# Neural-network predictions for real and hypothetical materials

Calculations on amorphous Te0.52Ti0.32P0.16O2.08 with ML-r2SCAN+rVV10 (remark: a learned potential made the glass) yield an average bond length of 1.891 Å.